To the reader: each result here is what a machine-learned model estimates the named functional would give, not a calculation or measurement. Some random noise has been added.

With the surrogate r²SCAN+rVV10 functional, the relaxed separation work (lower of the values for leaving the impurity on the film or on the substrate) for HfC(001) (rock salt type) coated with W(110), with 1.4e15 O atoms per square centimetre at the boundary (remark: this method has passed no lab check, and failed one on pairs that react) works out to 0.70 J/m².
For the total cluster binding energy of a monovacancy with two S and one Al substituted in its first shell in Si-I (remark: all defects neutral), surrogate HSE06 yields 6.8 eV.
Going by surrogate HSE06, the total complex binding energy (summed formation energies of the neutral constituents minus that of the neutral cluster) for a vacancy with two S and one As on neighbouring lattice sites in silicon-I should be about 7.2 eV.
If you need the segregation energy (best interface site versus semiconductor bulk, negative values favour pile-up) for the C_Ge substitutional defect at an interface site in the Yb/Ge(111) stack (remark: an idealized interface), surrogate r²SCAN gives -1.1 eV.
Within the surrogate r²SCAN approximation, the interface segregation energy (referenced to the dopant inside the semiconductor, negative if the best interface site attracts it) for the Be-on-Si substitution at the interface of NiGe on Si(100) (remark: an idealized interface) takes the value about -1.2 eV.
The complex binding energy (neutral defects, > 0 is attractive) obtained with surrogate HSE06 for the (Zr_Zn–N_i) defect complex in zinc selenide (ZnSe) is about 4.35 eV.
Entry for a vacant W site immediately neighbouring a single Fe atom replacing W in 1L WSe2: surrogate HSE06 binding energy (energy released when two neutral defects form a neutral pair) = 1.0 eV.
The pair binding energy (energy of the isolated neutral defects minus that of the neutral pair) obtained with surrogate HSE06 for 1L MoSe2 containing the Se monovacancy and the Ni-on-Mo substitution as nearest neighbours is about 2.4 eV.
With exchange and correlation described by surrogate HSE06, the binding energy (positive if they attract) (between neutral defects) for Co on Si's site next to interstitial N in diamond cubic Si (Fd-3m) is 1.6 eV.
When the Mn interstitial where LaGe (relaxed from COD 7222537) meets Si(111) (remark: an idealized interface) is treated with surrogate r²SCAN, the minimum segregation energy (interface minus semiconductor interior, at the most favourable site) is about -1.2 eV.
System: palladium on the titanium site adjacent to silicon on the oxygen site in anatase TiO$_{2}$; functional: surrogate HSE06; pair binding energy (neutral defects, positive means attraction): 3.9 eV.
